Estimates, from a fitted model

Columns: ML-estimated longitudinal speed of sound [km/s]; ML-estimated thermal conductivity κ [W m⁻¹ K⁻¹]; ML-estimated highest zone-centre phonon frequency [cm-1]
barium tin telluride (BaSnTe3): 2.72 0.439 190
rubidium indium tin chloride (RbInSn2Cl8): 2.67 0.463 300
AlFeSeO: 5.0 4.36 670
BiNiTi intermetallic: 4.32 7.9 250
copper silver indium telluride (Cu0.29Ag0.71InTe2) (I-42d, No. 122): 3.28 1.38 180
Ir0.05Rh0.95 intermetallic: 5.9 135 240
Fe3Se (I-4): 4.53 3.29 300
GaGeTe3: 2.89 1.04 300
CaZr3CuGe2C2: 6.0 12.2 570
NdPd2Pt2 intermetallic: 4.16 32.2 220
V2SC: 7.7 20.3 650